Machine-learning estimates, not calculations

P4/mbm Nb3Si2(100) on P63/mmc Hf2S(10-12)
functional: estimated r²SCAN+rVV10
interfacial work of separation: 4.37 J/m²

trigonal IrGe4(10-10)/hexagonal Nb2AlC(0001) interface
functional: estimated r²SCAN+rVV10
interfacial work of separation: 4 J/m²

P63/mmc TiSe(10-10) on Cmcm HfGe2(010)
functional: estimated r²SCAN+rVV10
interfacial work of separation: 1.58 J/m²

hexagonal barium nickelate (11-20)/cubic potassium hexachlorostannate (100) interface
functional: estimated r²SCAN+rVV10
interfacial work of separation: 0.58 J/m²

Nowotny–Juza lithium zinc phosphide (110)/cubic ceria(110) interface
functional: estimated r²SCAN+rVV10
interfacial work of separation: 1.84 J/m²

tetragonal yttrium disilicide (001)/monoclinic hafnium oxide (111) interface
functional: estimated r²SCAN+rVV10
remark: this method failed a lab check: work of separation
interfacial work of separation: 0.94 J/m²

delafossite PtCoO2(0001)/hexagonal beryllium oxide (0001)A interface
functional: estimated r²SCAN+rVV10
remark: this method failed a lab check: work of separation
interfacial work of separation: 1.86 J/m²

NaCl-type indium monotelluride (100)/rhombohedral Sb2Te2Se(0001) interface
functional: estimated r²SCAN+rVV10
remark: this method failed a lab check: work of separation
interfacial work of separation: 0.28 J/m²

Cmc21 ZrGeTe4(010) on Pnma CaSnO3(001)
functional: estimated r²SCAN+rVV10
interfacial work of separation: 0.35 J/m²

tetragonal dimolybdenum boride (101)/rhombohedral Ba3As2O8(01-15) interface
functional: estimated r²SCAN+rVV10
remark: this method failed a lab check: work of separation
interfacial work of separation: 1.43 J/m²

orthorhombic SrCaGe(101)/cubic argon(111) interface
functional: estimated r²SCAN+rVV10
interfacial work of separation: 0.11 J/m²

orthorhombic TaNi3(001)/hexagonal tungsten diselenide (0001) interface
functional: estimated r²SCAN+rVV10
remark: this method failed a lab check: work of separation
interfacial work of separation: 1.16 J/m²

P42/mnm TaO2(100) on Pnma ScAlO3(110)
functional: estimated r²SCAN+rVV10
remark: this method failed a lab check: work of separation
interfacial work of separation: 1.77 J/m²

Pm-3m TlCl(100) on P63/mmc LaSeF(10-10)
functional: estimated r²SCAN+rVV10
interfacial work of separation: 0.29 J/m²

L21 Co2MnSn(111)/cubic barium zirconate (110) interface
functional: estimated r²SCAN+rVV10
remark: this method failed a lab check: work of separation
interfacial work of separation: 1.83 J/m²

NaCl-type holmium monosulfide (100)/cubic cadmium fluoride (110) interface
functional: estimated r²SCAN+rVV10
remark: this method failed a lab check: work of separation
interfacial work of separation: 2.06 J/m²

Fd-3m ZrW2(100) on Fm-3m Rb2S(110)
functional: estimated r²SCAN+rVV10
remark: this method failed a lab check: work of separation
interfacial work of separation: 1.5 J/m²

cubic hafnium nitride (100)/cubic iron rhodium (100) interface
functional: estimated r²SCAN+rVV10
interfacial work of separation: 3.01 J/m²

cubic strontium selenide (100)/trigonal tellurium(10-10) interface
functional: estimated r²SCAN+rVV10
interfacial work of separation: 0.35 J/m²

rutile-type iridium oxide (100)/tetragonal barium trisulfide (100) interface
functional: estimated r²SCAN+rVV10
remark: this method failed a lab check: work of separation
interfacial work of separation: 1.56 J/m²

Zr-terminated strontium zirconate (010) (orthorhombic perovskite type)–vanadium(110) interface
functional: estimated r²SCAN+rVV10
remark: this method failed a lab check: a work of adhesion's change between two substrates
interfacial work of separation: 2.1 J/m²

P-3m1 HfTe2(0001) on I41/a SrMoO4(101)
functional: estimated r²SCAN+rVV10
remark: this method failed a lab check: work of separation
interfacial work of separation: 0.3 J/m²

cubic LaMg(111)/trigonal silica(10-10) interface
functional: estimated r²SCAN+rVV10
remark: this method failed a lab check: work of separation
interfacial work of separation: 3.27 J/m²

tetragonal zinc silicon arsenide (110)/rhombohedral lanthanum aluminate (10-14) interface
functional: estimated r²SCAN+rVV10
interfacial work of separation: 1.78 J/m²

ε-Cu15Si4(110)/tetragonal HgCdTe2(100) [zincblende (110)] interface
functional: estimated r²SCAN+rVV10
remark: this method failed a lab check: work of separation
interfacial work of separation: 1.46 J/m²

Fm-3m HfN(100) on P63/mmc LiO(10-12)
functional: estimated r²SCAN+rVV10
remark: this method failed a lab check: work of separation
interfacial work of separation: 7.1 J/m²

face-centered cubic gold(100)/trigonal discandium carbide (01-11) interface
functional: estimated r²SCAN+rVV10
interfacial work of separation: 2.85 J/m²

hexagonal Nb4AlC3(0001)/cubic cobalt monosilicide (111) interface
functional: estimated r²SCAN+rVV10
interfacial work of separation: 4.82 J/m²

tetragonal Hf3Si2(111)/H-phase Ti2AlN(0001) interface
functional: estimated r²SCAN+rVV10
interfacial work of separation: 4.33 J/m²

cubic strontium oxide (100)/tetragonal bismuth oxyiodide (001) interface
functional: estimated r²SCAN+rVV10
interfacial work of separation: 0.32 J/m²

tetragonal titanium trialuminide (101)/cubic TmMg(100) interface
functional: estimated r²SCAN+rVV10
interfacial work of separation: 2.86 J/m²

face-centered cubic platinum(100)/hexagonal potassium arsenide (0001) interface
functional: estimated r²SCAN+rVV10
remark: this method failed a lab check: work of separation
interfacial work of separation: 1.26 J/m²